compound, space group, theory, predicted band gap [eV]
K4Mg2OSe3, Cm, ML-r2SCAN, 2.78